Estimated by a model fitted to DFT

orthorhombic perovskite SrNbO$_{3}$(010) grown on tetragonal BaNb$_{4}$O$_{6}$(001) by estimated r²SCAN+rVV10 → interface separation energy 2.95 J/m²
Ga(010)/HfO$_{2}$($\bar{1}$11) (baddeleyite type) interface by estimated r²SCAN+rVV10 (remark: this method failed a lab check: a work of adhesion's change between two substrates) → work of interfacial separation per unit area 0.98 J/m²